# Approximate values from a learned model for possibly hypothetical materials

[ML-r2SCAN] calcium cobalt rhodium boride Ca2Co2Rh3B4 (space group Fmmm), (001) slab: E_ads(H) from r2SCAN = -0.94 eV
[ML-r2SCAN] Pt3Mo on amorphous SiO2 (remark: a learned potential made the glass; this method failed a lab check): EWF = 4.88 eV
[ML-r2SCAN+rVV10 with HSE06 band edges] Na6Nb3V5Cu18Se32 (space group P2_1), Nb-on-Cu antisite defect (remark: further charges may be stable): (0/+) donor level above the valence band = 0.81 eV
[ML-r2SCAN] RuIrSb6 (space group C2/m): K_0 = 100 GPa
[ML-r2SCAN] amorphous SiO2/HfO2 with an oxide layer of Ag, at 10.9×10¹⁴ cations/cm² (remark: a learned potential made the glass; this method failed a lab check; the HfO2 is largely crystalline): Vth change = -0.945 V
[ML-r2SCAN] PdZn on CdSe(0001): areal energy density of the interface = 0.84 J/m2
[ML-r2SCAN] ordered Nb6Sn0.875Ge0.125Os(110) surface (space group Fmmm): vacuum work function = 4.02 eV
[ML-r2SCAN+rVV10] rutile-structured germanium dioxide (101)/scandium trialuminide (111) interface (remark: this method failed a lab check): interfacial cleavage energy = 2.66 J/m2